Surrogate-model predictions

Task: estimate the ML-estimated r2SCAN+rVV10 result for α2-Ti3Al (10-10) deposited on tetragonal MoSi2 (001).
Answer: work of separation 4.14 J/m2

Q: What does ML-estimated r2SCAN+rVV10 give for P63/mmc Ru(0001) on P4/nmm LaOF(100) (remark: this method failed a lab check: work of separation)?
A: The work of separation is 0.88 J/m2.

Q: What does ML-estimated r2SCAN+rVV10 give for bcc Ta (110) deposited on hexagonal Zr5Al3C (10-10)?
A: The work of separation is 4.23 J/m2.

Q: What does ML-estimated r2SCAN+rVV10 give for rock-salt TbAs (100) deposited on antifluorite Li2O (111) (remark: this method failed a lab check: work of separation)?
A: The work of separation is 0.53 J/m2.

Q: What does ML-estimated r2SCAN+rVV10 give for tetragonal Hf3Te2 (001) deposited on tetragonal InGaAs2 (001) [zincblende (100)] (remark: this method failed a lab check: work of separation)?
A: The work of separation is 0.36 J/m2.

Q: What does ML-estimated r2SCAN+rVV10 give for orthorhombic NaAlF4 (010) deposited on orthorhombic BaI2 (101)?
A: The work of separation is 0.29 J/m2.

Task: estimate the ML-estimated r2SCAN+rVV10 result for orthorhombic NiSi (011) deposited on α-ThSiO4 (110) (remark: this method failed a lab check: work of separation).
Answer: work of separation 1.4 J/m2

Task: estimate the ML-estimated r2SCAN+rVV10 result for Tl (0001) in contact with C-ended W2C (110) (remark: this method has passed no lab check, and failed one on pairs that react).
Answer: work of separation 1.52 J/m2

Q: What does ML-estimated r2SCAN+rVV10 give for rhombohedral Al2O3 (11-23) deposited on rhombohedral BaGeF6 (10-10)?
A: The work of separation is 0.77 J/m2.

Task: estimate the ML-estimated r2SCAN+rVV10 result for TaN (10-10) (P-6m2) deposited on B2 ErMg (100).
Answer: work of separation 3.29 J/m2

Task: estimate the ML-estimated r2SCAN+rVV10 result for δ-Ni2Si (101) deposited on orthorhombic MgB4 (100) (remark: this method failed a lab check: work of separation).
Answer: work of separation 2.39 J/m2

Q: What does ML-estimated r2SCAN+rVV10 give for cubic Cu3Au (100) deposited on anti-ThCr2Si2-type Gd2BiO2 (103)?
A: The work of separation is 1.71 J/m2.

Task: estimate the ML-estimated r2SCAN+rVV10 result for hexagonal Zr5Si3 (10-10) deposited on trigonal Cs2PtC2 (10-10) (remark: this method failed a lab check: work of separation).
Answer: work of separation 0.73 J/m2

Task: estimate the ML-estimated r2SCAN+rVV10 result for CuPd (110) in contact with Re-ended ReB2 (0001) (remark: this method has passed no lab check, and failed one on pairs that react).
Answer: work of separation 4.36 J/m2

Q: What does ML-estimated r2SCAN+rVV10 give for R-3m LiPb(10-11) on P6/mmm YB2(10-11)?
A: The work of separation is 1.62 J/m2.

Task: estimate the ML-estimated r2SCAN+rVV10 result for cubic Ir (100) deposited on tetragonal Mo2B (001).
Answer: work of separation 7.02 J/m2

Task: estimate the ML-estimated r2SCAN+rVV10 result for Au (111) in contact with ZrSiO4 (101) (remark: this method failed a lab check: a work of adhesion's change between two substrates).
Answer: work of separation 0.9 J/m2

Q: What does ML-estimated r2SCAN+rVV10 give for cubic C (100) deposited on orthorhombic KO (110)?
A: The work of separation is 0.9 J/m2.

Q: What does ML-estimated r2SCAN+rVV10 give for Fm-3m NdN(100) on Cmc21 Gd3GaO6(110)?
A: The work of separation is 1.39 J/m2.

Q: What does ML-estimated r2SCAN+rVV10 give for rutile RuO2 (110) deposited on tetragonal InGaSb2 (100) [zincblende (110)] (remark: this method failed a lab check: work of separation)?
A: The work of separation is 1.44 J/m2.

Task: estimate the ML-estimated r2SCAN+rVV10 result for cubic Co2MnGa (110) deposited on hexagonal Hf5Ge3 (10-10).
Answer: work of separation 4.07 J/m2

Q: What does ML-estimated r2SCAN+rVV10 give for fcc Rh (111) deposited on rhombohedral RbHoSe2 (10-14) (remark: this method failed a lab check: work of separation)?
A: The work of separation is 1.55 J/m2.

Task: estimate the ML-estimated r2SCAN+rVV10 result for β-Mo2N (100) deposited on orthorhombic ZrPtGe (001).
Answer: work of separation 3.38 J/m2

Task: estimate the ML-estimated r2SCAN+rVV10 result for cubic Ni3Ge (111) deposited on rhombohedral Bi4Se3 (0001).
Answer: work of separation 1.22 J/m2

Q: What does ML-estimated r2SCAN+rVV10 give for C15 YNi2 (100) deposited on rhombohedral LaAlO3 (01-12) (remark: this method failed a lab check: work of separation)?
A: The work of separation is 1.93 J/m2.

Q: What does ML-estimated r2SCAN+rVV10 give for cubic ZrC (100) deposited on scheelite-type CaZnF4 (001) (remark: this method failed a lab check: work of separation)?
A: The work of separation is 1.3 J/m2.

Q: What does ML-estimated r2SCAN+rVV10 give for hexagonal Be (0001) deposited on cubic Cu3Au (111)?
A: The work of separation is 3.2 J/m2.

Task: estimate the ML-estimated r2SCAN+rVV10 result for orthorhombic CoB (210) deposited on tetragonal Sr2TiO4 (001) (remark: this method failed a lab check: work of separation).
Answer: work of separation 1.46 J/m2

Task: estimate the ML-estimated r2SCAN+rVV10 result for monoclinic Ni3Sn4 (20-1) deposited on hexagonal Sc5Si3 (0001).
Answer: work of separation 2.88 J/m2

Task: estimate the ML-estimated r2SCAN+rVV10 result for Cmcm La3TaO7(001) on I41/amd TiO2(112).
Answer: work of separation 0.95 J/m2

Q: What does ML-estimated r2SCAN+rVV10 give for L12 VIr3 (111) deposited on hcp Tl (0001)?
A: The work of separation is 2.28 J/m2.

Task: estimate the ML-estimated r2SCAN+rVV10 result for TiSi2 (001) (Cmcm) deposited on cubic AuZn (110).
Answer: work of separation 2.14 J/m2